Estimates only: a machine-learned model predicted what each named method would give, and no value below is a calculation or measurement. Some random noise has been added.

At the ML-r2SCAN+rVV10 level, the impurity-modified work of separation for the Ba(110)-on-Zr-ended ZrB2(0001) (aluminium diboride structure) interface carrying O at 1.50 monolayer coverage (remark: this method has passed no lab check, and failed one on pairs that react) is about 1.5 J/m2.
In the ML-HSE06 description of the nearest-neighbour configuration of Pt at a site normally held by Sn and the Mg-on-Sn substitution in SnO2, the pair dissociation energy (energy needed to split the neutral pair into isolated neutral defects) is about 0.4 eV.
Within the ML-r2SCAN approximation, the impurity-modified work of separation for a film of Sb(0001) on wurtzite-type ZnO(10-10) with 5.0 B atoms per square nanometre at the interface (remark: not checked against measurements) takes the value 0.6 J/m².
We consider Ni on the Ge sublattice and a single Au atom replacing Si side by side in SiGe, ordered as zinc blende (the real alloy is random) (remark: all defects neutral), for which the ML-HSE06 pair binding energy is 0.5 eV.
For reference, the ML-r2SCAN+rVV10 work of separation (relaxed separated slabs minus the joined interface, per unit area, with the impurity on its preferred side) for Fe(110) on delafossite-type PdCoO2(01-12) with O at an areal density of 12.8 nm^-2 trapped beneath the film (remark: this method has passed no lab check, and failed one on pairs that react) is 1.0 J/m².
For a system consisting of the first-neighbour pair formed by Li at a site normally held by Ge and H at an interstitial site in Ge (Fd-3m), the ML-HSE06 binding energy (neutral pair relative to its separate neutral parts, positive if bound) is 1.7 eV.
